Estimated by a model fitted to DFT

With estimated r²SCAN+rVV10, we obtain for Pm-3m TbHg(100) on Pnma SrRuO3(010) a work of interfacial separation of 5.06 J/m2.
With estimated r²SCAN+rVV10, we obtain for KErS2(10-14) grown on La2O2Te(103) a work of interfacial separation of 1.08 J/m2.
With estimated r²SCAN+rVV10, we obtain for R-3m PtCoO2(0001) on Fm-3m BaO(100) (remark: this method failed a lab check: work of separation) a work of interfacial separation of 1.76 J/m2.
With estimated r²SCAN+rVV10, we obtain for Fe(100) grown on ZrB12(111) a work of interfacial separation of 5.24 J/m2.
With estimated r²SCAN+rVV10, we obtain for Pm-3m CuAu3(111) on Pm-3m ScAl3(110) a work of interfacial separation of 3.03 J/m2.
With estimated r²SCAN+rVV10, we obtain for tetragonal YSi2(001) grown on BaTe(100) (remark: this method failed a lab check: work of separation) a work of interfacial separation of 0.58 J/m2.
With estimated r²SCAN+rVV10, we obtain for Mg2SiO4(100) grown on ScPO4(110) a work of interfacial separation of 0.83 J/m2.
Calculations on Ir(110) grown on Au(100) with estimated r²SCAN+rVV10 yield a work of interfacial separation of 3.4 J/m2.